Estimates, from a fitted model

# ML-estimated Debye temperature [kelvins]; ML-estimated average volume per atom [Å³ per atom]
Ag0.03Ni0.97 [R-3m, rhombohedral] is 450, 11.12
SrSi1.6Os0.4 is 324, 22.7
CuSb2 [P21/m] is 236, 22.9
BaCr6Ge6 is 402, 16.36
CrFeSi [Pnma] is 623, 11.68
Te0.05La0.95Mg2 [Fd-3m, cubic] is 247, 28.3
BPt6Si2 is 250, 13.98
Pr0.98As0.486Sb0.324Te1.21 is 227, 28.9
CGeRe2Tb is 299, 15.75
MoSTaVW is 311, 15.23
Y1.2Yb0.8Rh3Sb is 257, 18.44
Al0.9494Ge0.0606Co0.495Ni0.495 is 529, 12.07
Y17Sb12 is 249, 27.2
BaFe13 is 363, 13.92
Zr2Ni0.88Fe0.12 is 226, 18.51
BiIr2Sc is 207, 18.04
Gd3Hf4Mn4 [I-43m, cubic] is 225, 21.0
AlPd2V is 260, 14.41
Cr2Ge is 439, 13.00
Ca4Sb23 is 182, 30.2
ErCo4In4 is 292, 17.35
RhPd0.01Ir0.99Si is 322, 13.27
Ge0.95Si0.05O2 is 424, 12.64
As6Ce3Pd20 is 226, 16.59